Machine-learning estimates, not calculations

1. β-Ga2O3, Sn in place of one Ga atom paired with Te substituting for O: ML-predicted HSE06 binding energy (positive if they attract) (Sn_Ga(+1) + Te_O(+2) → Sn_Ga–Te_O(+3)) -0.98 eV
2. silicon, S replacing a Si atom paired with an extra, interstitial F atom: ML-predicted HSE06 binding energy of the +1 complex 1.86 eV
3. α-Al2O3, substitutional Si on the Al site in the first coordination shell of the Si_Al substitutional defect: ML-predicted HSE06 energy gain upon Si_Al(-1) + Si_Al(+1) → Si_Al–Si_Al(0) 1.1 eV
4. β-Si3N4, V_N defect adjacent to substitutional In on the Si site: ML-predicted HSE06 binding energy of the -2 complex 0.87 eV
5. bulk 2H-WSe2, Ca on W's site next to K on W's site: surrogate HSE06 complex binding energy, Ca_W(0) + K_W(+1) → Ca_W–K_W(+1) 2.34 eV
6. baddeleyite-type HfO2, vacancy on the O site beside B replacing a Hf atom: ML-predicted HSE06 binding energy (attraction positive) for B_Hf(-1) + v_O(+2) → B_Hf–v_O(+1) 1.83 eV
7. diamond (carbon), complex formed by substitutional vanadium and a lattice vacancy: surrogate hybrid DFT (HSE06) binding energy (energy cost of separating the pair) for neutral defects 8.37 eV
8. SiGe, ordered as zinc blende (the real alloy is random), Sn on the Ge site beside an In_Si substitution: estimated HSE06 binding energy (positive if they attract) (between neutral defects) -0.08 eV
9. 3C-GaP, first-neighbour pair formed by a single Nb atom replacing Ga and Mg at a site normally held by Ga: surrogate HSE06 binding energy (Fermi level at the valence band's top) 0.68 eV
10. 4H-SiC, complex of substitutional fluorine on the silicon sublattice and phosphorus replacing a carbon atom: ML-predicted HSE06 stabilization energy of the pair in F_Si(+1) + P_C(+1) → F_Si–P_C(+2) 1.18 eV
11. zinc-blende AlAs, first-neighbour pair formed by one Cd atom in place of a host Al atom and one H atom in an interstitial position: ML-predicted HSE06 binding energy with pair and constituents neutral 2.36 eV
12. wurtzite GaN, Se_N-H_i complex: ML-HSE06 defect-pair binding energy for Se_N(+1) + H_i(+1) → Se_N–H_i(+2) -0.51 eV
13. Hf0.5Zr0.5O2 in hafnia's polar orthorhombic form, with Hf and Zr in alternate (001) planes, substitutional Ti on the Zr site in the first coordination shell of one Be atom in place of a host Hf atom: estimated HSE06 binding energy (positive if they attract) (between neutral defects) 0.43 eV
14. cubic BN, complex of C on the B site and Na replacing a B atom: surrogate HSE06 charge-neutral pair binding energy 5.42 eV
15. rutile SnO2, nearest-neighbor pair of tungsten on the tin site and antimony on the tin site: ML-estimated HSE06 binding energy of the +1 complex 0.04 eV
16. monoclinic ZrO2, N substituting for O next to substitutional Si on the O site: ML-estimated HSE06 binding energy of the -1 complex 1.08 eV